# Approximate values from a learned model for known or invented materials (not first-principles results)

Ca3Mn2Cu2Ga4 (P-3m1) by ML-HSE06 hybrid DFT => estimated energy gap 0.00 eV
SrGa4Ge2O11 (P32) by ML-HSE06 hybrid DFT => estimated energy gap 4.75 eV
Cu2TiS4 (Imma) by ML-HSE06 hybrid DFT => estimated energy gap 0.00 eV
CuPSe2 (C2/c) by ML-HSE06 hybrid DFT => estimated energy gap 1.44 eV
LiAg2B3Se4S2 (P1) by ML-DD-RSH-CAM with spin-orbit coupling => estimated energy gap 3.11 eV
PtSeO3 (P21/m) by ML-HSE06 hybrid DFT => estimated energy gap 3.11 eV
MgZnSn4S5O5 (Cmcm) by ML-DD-RSH-CAM with spin-orbit coupling => estimated energy gap 2.52 eV
Mg3(AsO4)2 (magnesium arsenate) (P21/c) by ML-G0W0 with spin-orbit coupling => estimated energy gap 7.13 eV
Na2Sr2ZrO7 (I4mm) by ML-HSE06 hybrid DFT => estimated energy gap 4.14 eV
Sn7H12Br2 (P-6) by ML-HSE06 hybrid DFT => estimated energy gap 2.68 eV
C24H35I2NO5 (P1) by ML-HSE06 hybrid DFT => estimated energy gap 4.32 eV
CaCuP2O7 (P21/c) by ML-HSE06 hybrid DFT => estimated energy gap 4.36 eV
PdRhP3 (Cc) by ML-HSE06 hybrid DFT => estimated energy gap 0.00 eV
Ge3Te2Se (P-3m1) by ML-G0W0 with spin-orbit coupling => estimated energy gap 0.25 eV
C2S7Cl6 (P-1) by ML-HSE06 hybrid DFT => estimated energy gap 3.61 eV
MgCdZn2O4 (Pm) by ML-G0W0 with spin-orbit coupling => estimated energy gap 2.69 eV
AlCrIn3F18 (C2/m) by ML-HSE06 hybrid DFT => estimated energy gap 2.95 eV
SrHgMo2O8 (I-4) by ML-HSE06 hybrid DFT => estimated energy gap 3.63 eV
K2CuP (Cmcm) by ML-HSE06 hybrid DFT => estimated energy gap 1.86 eV
Ti8H10Br2N6O2Zn (P-1) by ML-HSE06 hybrid DFT => estimated energy gap 1.40 eV
Na(NH3)2NH2 (C2221) by ML-HSE06 hybrid DFT => estimated energy gap 3.91 eV
Ba3Li3AlIn2As6 (R32) by ML-DD-r²SCANH with spin-orbit coupling => estimated energy gap 1.50 eV
Na2UZrSe4 (P2/m) by ML-HSE06 hybrid DFT => estimated energy gap 0.00 eV
SrPb4S5 (P3) by ML-HSE06 hybrid DFT => estimated energy gap 1.77 eV
Li2CeTeO6 (P-1) by ML-HSE06 hybrid DFT => estimated energy gap 3.53 eV
AgCo2Ni (I-4m2) by ML-HSE06 hybrid DFT => estimated energy gap 0.00 eV
SrMg2(AsO4)2 (R-3m) by ML-HSE06 hybrid DFT => estimated energy gap 5.55 eV
SrU2O7 (I41/amd) by ML-HSE06 hybrid DFT => estimated energy gap 3.78 eV
Ga2(CN2)3 (P63/mcm) by ML-HSE06 hybrid DFT => estimated energy gap 2.97 eV
CsGa3CaCr3Br6F6 (R-3) by ML-HSE06 hybrid DFT => estimated energy gap 2.22 eV
CaCd2ZnSe4 (Pmn21) by ML-HSE06 hybrid DFT => estimated energy gap 2.36 eV
Ba16PuTi7Se32 (Cm) by ML-HSEsol => estimated energy gap 1.55 eV